{"formula": "ThZrAs7Rh12", "sg": "Pbam, orthorhombic", "xc": "ML-r²SCAN", "plasma energy ħω_p [eV]": 2.12}
{"formula": "Ba4As2O(001) [I4/mmm]/CdS(0001)A [P6_3mc] interface", "xc": "ML-r2SCAN+rVV10 with HSE06 band edges", "valence band discontinuity ΔE_v (positive if higher in the film) [eV]": 1.59}
{"formula": "Sc2O3", "sg": "Cmcm", "case": "O migration by the interstitial mechanism, path: the easiest", "xc": "ML-HSE06 on a learned potential's paths", "diffusion barrier [eV]": 0.80}
{"formula": "4H-SiC channel with an a-Dy0.9Sr0.1O1.45 dielectric", "xc": "ML-r2SCAN with hybrid band edges", "remark": "a learned potential made the glass; this method failed a lab check; 4f levels left out", "conduction-band offset ΔE_c (insulator minus the semiconductor) [eV]": -0.33}
{"formula": "amorphous TiBOx (Ti:B = 79:21)", "xc": "ML-r2SCAN with HSE06's shift", "remark": "a learned potential made the glass; this method failed a lab check", "estimated E_g (Tauc) [eV]": 4.04}
{"formula": "TiNi5In4", "sg": "P4/mmm, tetragonal", "xc": "ML-r²SCAN", "modulus of rigidity [GPa]": 50}
{"formula": "TiSn3O8", "sg": "Immm, orthorhombic", "case": "Sb(Sn) defect", "xc": "ML-HSE", "remark": "further charges may be stable", "E(0/−1) - E_VBM [eV]": 3.71}
{"formula": "K5TeVOF12", "sg": "R3m, rhombohedral", "xc": "ML-r²SCAN", "formation energy from the elements [eV atom⁻¹]": -2.90}
{"formula": "wurtzite-derived Mg2PN3", "case": "V(N) defect", "xc": "ML-DD-RSH-CAM", "remark": "further charges may be stable", "E(+1/0) - E_VBM [eV]": 4.04}
{"formula": "Tb2Ir2Zn", "sg": "P4/mbm, tetragonal", "case": "(Ir_Zn + Zn_Ir) defect complex, charge: 0", "xc": "ML-r²SCAN", "total energy change on exchanging the positions of two nearby atoms [eV]": 1.08}
{"formula": "CaGdAl3ON4", "sg": "R3m, rhombohedral", "case": "temperature: 300", "xc": "ML-r²SCAN", "average lattice thermal conductivity κ_L at room temperature without isotope scattering (Boltzmann transport equation, r2SCAN) [W/(m K)]": 26.7}
{"formula": "amorphous Sb14Si22Te37Se27", "xc": "ML-r2SCAN+D3", "remark": "a learned potential made the glass", "formation energy per atom (ΔE_f) [eV atom⁻¹]": -0.13}
{"formula": "Bi6PuO12", "sg": "P-1", "xc": "ML-r2SCAN+U", "remark": "without LO-TO splitting", "highest phonon wavenumber at q = 0 (without LO–TO splitting) [1/cm]": 695}
{"formula": "In0.6875Al0.3125As0.4375P0.5625/InP on InP(001)", "xc": "ML-HSE06 + SOC", "remark": "this method failed a lab check", "conduction band discontinuity ΔE_c (positive if higher in the second layer) [eV]": -0.21}
{"formula": "NaNbO3/LaAl0.5Sc0.5O3 on NaNbO3(001)", "xc": "an ML model of a dielectric-dependent hybrid + SOC", "remark": "this method failed a lab check", "conduction band discontinuity ΔE_c (positive if higher in the second layer) [eV]": 3.02}